compound; symmetry; theory; direct contribution to the absorption coefficient at 589 nm [per μm]
Rb9Al3CS23; Amm2; ML-r2SCAN+rVV10 shifted to the HSE06 gap; 0.0
Cs3Al(OH)6; R-3c; ML-r2SCAN shifted to the HSE06 gap; 0.0
CsNiSe2; C2/c; ML-r2SCAN+rVV10 shifted to the HSE06 gap; 12.5
Sb6Se4S2O3; Fmm2; ML-r2SCAN+rVV10 shifted to the HSE06 gap; 13.7
Rb2Pt(NS2)4Br2; P21/c; ML-r2SCAN shifted to the HSE06 gap; 0.0
Na2Cu(NO3)4; P21/c; ML-r2SCAN shifted to the HSE06 gap; 0.0
Eu(IO3)3; P21/c; ML-r2SCAN shifted to the HSE06 gap; 0.0
TbMnAl11O19; P63mc; ML-r2SCAN+U shifted to the HSE06 gap; 0.0
IrP2O7; C2; ML-r2SCAN+U shifted to the HSE06 gap; 14.0
Rb2NaPaSe4; P2/m; ML-r2SCAN+rVV10 shifted to the HSE06 gap; 0.0
Hg2Br3Cl; Pmm2; ML-r2SCAN+rVV10 shifted to the HSE06 gap; 0.0
Cs2BiTe2I; P-3m1; ML-r2SCAN+rVV10 shifted to the HSE06 gap; 1.5
C28Br24CoN18; P-1; ML-r2SCAN+rVV10 shifted to the HSE06 gap; 0.0
Li2Bi2Al2S3Cl8; P-62c; ML-r2SCAN shifted to the HSE06 gap + SOC; 0.0
Y4GaSbSe9; P3m1; ML-r2SCAN shifted to the HSE06 gap; 1.5
Sb2MoO6; P21/c; ML-r2SCAN+U shifted to the HSE06 gap; 0.0
Cu2ZnO3; Pmmn; ML-r2SCAN shifted to the HSE06 gap; 0.0
Zn2Al2S5; P-3m1; ML-r2SCAN+rVV10 shifted to the HSE06 gap; 0.0
C22H22CoMg8O6S2; P-1; ML-r2SCAN+rVV10 shifted to the HSE06 gap; 0.0
SrLiBi3Mo2Cl2O11; P-1; ML-r2SCAN shifted to the HSE06 gap; 0.0
Rb6W3Se8S4; Pnma; ML-r2SCAN+rVV10 shifted to the HSE06 gap; 0.0
BaWO5; P-1; ML-r2SCAN shifted to the HSE06 gap; 0.0
RbLi3Pa4O12; P2; ML-r2SCAN shifted to the HSE06 gap; 0.0
FrGaGe; R3m; ML-r2SCAN shifted to the HSE06 gap + SOC; 35.8
Th2ZrSc4O12; P1; ML-r2SCAN shifted to the HSE06 gap; 0.0
Ba6Ca2Ru3TaO18; Cm; ML-r2SCAN shifted to the HSE06 gap; 0.0
Cs3TaSe4; Pnma; ML-r2SCAN+rVV10 shifted to the HSE06 gap; 0.0
Cs3H6TeO6Cl3; R-3c; ML-r2SCAN shifted to the HSE06 gap; 0.0
SrGa2Te4; Cccm; ML-r2SCAN+rVV10 shifted to the HSE06 gap; 0.5
C4H2NaN5O6; P21/c; ML-r2SCAN+rVV10 shifted to the HSE06 gap; 0.0
Cs5Br4H; Immm; ML-r2SCAN+rVV10 shifted to the HSE06 gap; 0.0
Bi4V2S11; Cm; ML-r2SCAN shifted to the HSE06 gap + SOC; 27.9